Estimates for ideal, clean interfaces

At the ML-predicted r²SCAN+rVV10 level, C2/m Sr2Ru3O10(10-1) on Fd-3m SrPd2(100) shows a separation work of 3 J/m^2. At the ML-predicted r²SCAN+rVV10 level, Ta2C(10-10) [P-3m1] grown on Cu(100) [Fm-3m] shows a separation work of 4.3 J/m^2. According to ML-predicted r²SCAN+rVV10, Bi2O2Se(103) [I4/mmm] grown on Bi2Te2S(0001) [R-3m] has a separation work of 0.4 J/m^2. According to ML-predicted r²SCAN+rVV10, YSi2(11-20) [P6/mmm] grown on Er(0001) [P63/mmc] has a separation work of 2.6 J/m^2. According to ML-predicted r²SCAN+rVV10, Fe(110) [Im-3m] grown on CaSnO3(01-12) [R-3] (remark: this method failed a lab check: work of separation) has a separation work of 1.8 J/m^2. At the ML-predicted r²SCAN+rVV10 level, IrGe(001) [Pnma] grown on ZrSiSe(001) [P4/nmm] shows a separation work of 0.6 J/m^2. According to ML-predicted r²SCAN+rVV10, ZrN(100) [Fm-3m] grown on Ag2BaS2(0001) [P-3m1] (remark: this method failed a lab check: work of separation) has a separation work of 1 J/m^2. At the ML-predicted r²SCAN+rVV10 level, HfTe2(0001) [P-3m1] grown on BaMg2P2(0001) [P-3m1] (remark: this method failed a lab check: work of separation) shows a separation work of 0.5 J/m^2. According to ML-predicted r²SCAN+rVV10, GaSb(110) [F-43m] grown on SrNb2O6(010) [P21/c] has a separation work of 0.5 J/m^2. At the ML-predicted r²SCAN+rVV10 level, LaRh(001) [Cmcm] grown on BP(110) [F-43m] (remark: this method failed a lab check: work of separation) shows a separation work of 2.1 J/m^2. At the ML-predicted r²SCAN+rVV10 level, Fm-3m Al(100) on Cmcm YSi(010) shows a separation work of 1.8 J/m^2. At the ML-predicted r²SCAN+rVV10 level, TbHg(100) [Pm-3m] grown on SrMoO4(001) [I41/a] (remark: this method failed a lab check: work of separation) shows a separation work of 1.8 J/m^2. According to ML-predicted r²SCAN+rVV10, Ni2Si(101) [Pnma] grown on CuRhO2(10-14) [R-3m] (remark: this method failed a lab check: work of separation) has a separation work of 2.7 J/m^2. At the ML-predicted r²SCAN+rVV10 level, Fdd2 Ag2O3(010) on P-3m1 MgI2(0001) shows a separation work of 0.4 J/m^2. According to ML-predicted r²SCAN+rVV10, Pnma Ni2Si(001) on Pnnm Zr2Se(110) has a separation work of 3.9 J/m^2. At the ML-predicted r²SCAN+rVV10 level, Co2FeSi(110) [Fm-3m] grown on CoSi2(110) [Fm-3m] shows a separation work of 4 J/m^2. According to ML-predicted r²SCAN+rVV10, Hf(0001) [P63/mmc] grown on Hf5Al3N(10-10) [P63/mcm] has a separation work of 3.6 J/m^2. At the ML-predicted r²SCAN+rVV10 level, Hf3Te2(001) [I4/mmm] grown on Zr3Ge(100) [P42/n] shows a separation work of 1.4 J/m^2. According to ML-predicted r²SCAN+rVV10, Co2Si(100) [Pnma] grown on SrGeO3(11-1) [C2/c] (remark: this method failed a lab check: work of separation) has a separation work of 1.3 J/m^2. According to ML-predicted r²SCAN+rVV10, VN(100) [Fm-3m] grown on Sc4C3(110) [I-43d] (remark: this method failed a lab check: work of separation) has a separation work of 2.4 J/m^2. According to ML-predicted r²SCAN+rVV10, CoPt(101) [P4/mmm] grown on CaTe(100) [Fm-3m] (remark: this method failed a lab check: work of separation) has a separation work of 1.4 J/m^2. According to ML-predicted r²SCAN+rVV10, Pt(111) [Fm-3m] grown on AgLaOS(102) [P4/nmm] (remark: this method failed a lab check: work of separation) has a separation work of 1.7 J/m^2. At the ML-predicted r²SCAN+rVV10 level, Cmcm CaAg(010) on Pmmn Ag3Sn(001) shows a separation work of 1.8 J/m^2. At the ML-predicted r²SCAN+rVV10 level, SnO2(110) [P42/mnm] grown on LiBr(110) [Fm-3m] shows a separation work of 0.9 J/m^2. At the ML-predicted r²SCAN+rVV10 level, the molybdenum disilicide-structured WSi2(001)/Mo(110) interface (remark: this method has passed no lab check, and failed one on pairs that react) shows an ideal work of separation (W_sep) of 4.7 J/m^2. At the ML-predicted r²SCAN+rVV10 level, Na(110) [Im-3m] grown on Nb2AlC(10-10) [P63/mmc] shows a separation work of 0.9 J/m^2. At the ML-predicted r²SCAN+rVV10 level, the andalusite-structured Al2SiO5(001)/Al(111) interface (remark: this method failed a lab check: a work of adhesion's change between two substrates) shows an ideal work of separation (W_sep) of 0.8 J/m^2. According to ML-predicted r²SCAN+rVV10, the TiO2(001) (anatase type)/CuAu(101) interface (remark: this method failed a lab check: a work of adhesion's change between two substrates) has an ideal work of separation (W_sep) of 0.9 J/m^2. At the ML-predicted r²SCAN+rVV10 level, Co2FeAl(111) [Fm-3m] grown on Ta2N(0001) [P-31m] shows a separation work of 5.4 J/m^2. According to ML-predicted r²SCAN+rVV10, Pd2Si(10-10) [P-62m] grown on Tb(0001) [P63/mmc] has a separation work of 3.8 J/m^2. At the ML-predicted r²SCAN+rVV10 level, Cmcm ZrSi2(021) on P63/mcm Zr5Al3C(10-10) shows a separation work of 3 J/m^2. According to ML-predicted r²SCAN+rVV10, CoB(001) [Pnma] grown on Hf3Te2(001) [I4/mmm] has a separation work of 1 J/m^2.